Formula	Symmetry	Case	Theory	Remark	Result
La3Co7Si7Ni4	Amm2	-	ML-DFT (r2SCAN)	-	estimated band gap 0.0 eV
Ge27Sb31Se23Te19 glass	-	-	ML-DFT (r2SCAN)	a learned potential made the glass	static dielectric constant 32
Mo3As	I-4	Mo and As on each other's sites, charge: 0	ML-DFT (r2SCAN)	-	energy to exchange two nearby atoms 2.1 eV
InP0.625As0.375/Mg0.875Cd0.125Se, (001) orientation, at the in-plane lattice constant of InP	-	-	ML-HSE06 + SOC	this method failed a lab check	hole barrier from the first layer into the second 1.4 eV
MoSSe monolayer (S side down)/TiTe2	-	-	ML-r2SCAN+rVV10	-	unrelaxed work of separation 0.3 J/m²
trigonal Cl2MgAsP	P312, trigonal	-	ML-r2SCAN and r2SCAN+rVV10	-	electronic permittivity 4.6
tetragonal GaBaHfSbO6	P42/mmc, tetragonal	-	ML-hybrid DFT (HSE06)	without LO-TO splitting	highest zone-center phonon 788 cm⁻¹
orthorhombic Zr3Pt2CuInSn2	Imm2, orthorhombic	-	ML-hybrid DFT (HSE06)	-	estimated band gap 0.7 eV
stannite Cu2ZnGeTe4	-	-	ML-hybrid DFT (HSE06)	-	estimated band gap 0.4 eV
hexagonal InN(10-10)/paraelectric BaAl2O4(0001)	-	-	ML-r2SCAN+rVV10 with HSE06 band edges	-	valence offset (film less substrate) 1.8 eV
(101)-oriented monoclinic Zn2In9Ag18Ru6 surface	P21/m, monoclinic	-	ML-DFT (r2SCAN)	-	adsorption energy of NH3 by r2SCAN -0.9 eV
Ti0.49Zr0.34Bi0.17O1.915 glass	-	-	ML-r2SCAN+rVV10	a learned potential made the glass	density 5.5 g/cm³